Properties predicted by machine learning for known or invented materials (not first-principles results).

With ML-r²SCAN, we obtain for Mg$_{2}$ScNi$_{10}$B$_{4}$C in Cm a phonon contribution to the Helmholtz free energy (T = 1000 K) of -254 meV/atom.
Calculations on Ba2SnO2S2 in C2/m with ML-r²SCAN yield a phonon contribution to the Helmholtz free energy (T = 1000 K) of -365 meV/atom.
With ML-r²SCAN, we obtain for cadmium rhodium oxide (CdRh$_{2}$O$_{4}$) in Fd-3m a phonon contribution to the Helmholtz free energy (T = 1000 K) of -202 meV/atom.
Calculations on titanium niobium carbide (Ti$_{3}$NbC$_{4}$) in Cmmm with ML-r²SCAN yield a phonon contribution to the Helmholtz free energy (T = 1000 K) of -145 meV/atom.
With ML-r²SCAN, we obtain for Pb$_{3}$Mg$_{3}$(TeO$_{6}$)(AsO$_{4}$)$_{2}$ in P321 a phonon contribution to the Helmholtz free energy (T = 1000 K) of -251 meV/atom.
With ML-r2SCAN+rVV10, we obtain for K3GaSe3 in P21/c a phonon contribution to the Helmholtz free energy (T = 1000 K) of -489 meV/atom.
With ML-r²SCAN, we obtain for CaSi$_{4}$O$_{9}$ in P-6c2 a phonon contribution to the Helmholtz free energy (T = 1000 K) of -119 meV/atom.
Calculations on CsNbN2 in Fd-3m with ML-r²SCAN yield a phonon contribution to the Helmholtz free energy (T = 1000 K) of -325 meV/atom.
With ML-r2SCAN+rVV10, we obtain for YScSe3 in P-3 a phonon contribution to the Helmholtz free energy (T = 1000 K) of -424 meV/atom.
Calculations on yttrium molybdenum nitride (YMoN$_{3}$) in Cc with ML-r²SCAN yield a phonon contribution to the Helmholtz free energy (T = 1000 K) of -206 meV/atom.
Calculations on Ca$_{2}$In$_{2}$Se$_{4}$S in P-3m1 with ML-r2SCAN+rVV10 yield a phonon contribution to the Helmholtz free energy (T = 1000 K) of -433 meV/atom.
With ML-r²SCAN, we obtain for orthorhombic TbVO$_{3}$ a phonon contribution to the Helmholtz free energy (T = 1000 K) of -215 meV/atom.
Calculations on magnesium manganese oxide (Mg$_{3}$MnO$_{4}$) in Cmmm with ML-r²SCAN yield a phonon contribution to the Helmholtz free energy (T = 1000 K) of -182 meV/atom.
With ML-r2SCAN+U, we obtain for hexagonal potassium hexafluorouranate(IV) in P6̄2m, #189 a phonon contribution to the Helmholtz free energy (T = 1000 K) of -329 meV/atom.
With ML-r²SCAN, we obtain for intermetallic NiAuZn in P4/nmm a phonon contribution to the Helmholtz free energy (T = 1000 K) of -447 meV/atom.
With ML-r2SCAN+U, we obtain for NaFeSO$_{4}$ in C2 a phonon contribution to the Helmholtz free energy (T = 1000 K) of -219 meV/atom.
Calculations on Bi2OTe2 in Ibam with ML-r2SCAN+rVV10 yield a phonon contribution to the Helmholtz free energy (T = 1000 K) of -513 meV/atom.
With ML-r²SCAN, we obtain for chromium nickel silicide (Cr$_{6}$Ni$_{16}$Si$_{7}$) in Fm-3m a phonon contribution to the Helmholtz free energy (T = 1000 K) of -300 meV/atom.
With ML-r²SCAN, we obtain for Tb$_{2}$MgGe$_{4}$O$_{12}$ in P-1 a phonon contribution to the Helmholtz free energy (T = 1000 K) of -205 meV/atom.
Calculations on Zr2Ti3Ge5O15 in P1 with ML-r²SCAN yield a phonon contribution to the Helmholtz free energy (T = 1000 K) of -234 meV/atom.
Calculations on Y6CrCa2S14 in P1 with ML-r²SCAN yield a phonon contribution to the Helmholtz free energy (T = 1000 K) of -352 meV/atom.
Calculations on BaMgO$_{2}$F$_{2}$ in Pnnm with ML-r²SCAN yield a phonon contribution to the Helmholtz free energy (T = 1000 K) of -274 meV/atom.
Calculations on Ba$_{3}$SnGe$_{3}$Se in C2/m with ML-r²SCAN yield a phonon contribution to the Helmholtz free energy (T = 1000 K) of -519 meV/atom.
With ML-r²SCAN, we obtain for intermetallic Al$_{12}$IrRh$_{3}$ in Fmmm a phonon contribution to the Helmholtz free energy (T = 1000 K) of -305 meV/atom.
With ML-r²SCAN, we obtain for yttrium copper zirconium sulfide (YCuZrS$_{4}$) in Imma a phonon contribution to the Helmholtz free energy (T = 1000 K) of -359 meV/atom.
Calculations on Ca$_{3}$Sn$_{3}$Te$_{2}$S$_{4}$ in P-1 with ML-r2SCAN+rVV10 yield a phonon contribution to the Helmholtz free energy (T = 1000 K) of -445 meV/atom.
Calculations on Ca$_{2}$MgBe$_{6}$Al$_{3}$P$_{9}$ in P-1 with ML-r²SCAN yield a phonon contribution to the Helmholtz free energy (T = 1000 K) of -232 meV/atom.
With ML-r2SCAN+rVV10, we obtain for CaSrAg2P2 in P-3m1 a phonon contribution to the Helmholtz free energy (T = 1000 K) of -427 meV/atom.
With ML-r²SCAN, we obtain for LaMg2In2Ge2 in P-4m2 a phonon contribution to the Helmholtz free energy (T = 1000 K) of -466 meV/atom.
Calculations on Ni$_{2}$TiO$_{3}$(TeO$_{3}$) in R3 with ML-r²SCAN yield a phonon contribution to the Helmholtz free energy (T = 1000 K) of -217 meV/atom.
With ML-r2SCAN+U, we obtain for Ni$_{3}$Ge$_{8}$H$_{18}$C$_{4}$O$_{18}$ in P2$_{1}$/c a phonon contribution to the Helmholtz free energy (T = 1000 K) of -52 meV/atom.
With ML-r²SCAN, we obtain for lead gallium oxide (PbGa$_{2}$O$_{4}$) in Ama2 a phonon contribution to the Helmholtz free energy (T = 1000 K) of -272 meV/atom.